Predictions of a model fitted to DFT

ML-HSE06 hybrid DFT run on YSn2Bi (P4/mmm) finished: estimated bandgap = 0.00 eV
ML-r2SCAN meta-GGA run on (001)-oriented Cs2H7P3O9 surface (P-1), from the bulk band edges finished: E_vac − E_VBM = 7.00 eV
ML-r2SCAN with hybrid band edges run on a-Al0.7Ta0.3O1.8/InP insulator-semiconductor interface (remark: a learned potential made the glass; this method failed a lab check) finished: conduction band offset (Al0.7Ta0.3O1.8 minus InP) = 2.63 eV
ML-r2SCAN meta-GGA run on Si (100) with a Ti5Ge3 overlayer, with interfacial P finished: interface energy per unit area = 0.51 J m⁻²
ML-r2SCAN+rVV10 with HSE06 band edges run on P4/nmm ThOSe (001)/Pnma MoO3 (100) finished: valence band offset ΔE_v (positive if lower in MoO3) = 2.88 eV
ML-r2SCAN+rVV10 run on amorphous In23.4W7Sn4.5O65.1 (remark: a learned potential made the glass) finished: Young's modulus of elasticity = 94 GPa
an ML model of the study of adsorption in HSE06+D4 (starting from r2SCAN's structures) run on (121)-oriented Co3Si5 surface (I4/m) finished: ΔE_ads(CO) at the HSE06-D4 level = -1.83 eV
ML-r2SCAN meta-GGA run on Ce2AcH6 (I4/mmm) finished: estimated bandgap = 0.00 eV
ML-r2SCAN meta-GGA run on Ce3Mn2Ag7 (Cmmm) finished: estimated bandgap = 0.00 eV
ML-r2SCAN meta-GGA run on ScVCoBPN (P3m1) finished: estimated bandgap = 0.00 eV
ML-r2SCAN+rVV10 run on film of TiN (001) on CoO-terminated delafossite-structured PtCoO2 (01−11) (remark: this method failed a lab check) finished: W_sep = 2.46 J m⁻²
ML-r2SCAN+rVV10 with HSE06 band edges run on KCdSb (P4/nmm), substitutional Nb on the K site (remark: further charges may be stable) finished: (+1/0) donor level above the valence band = 0.24 eV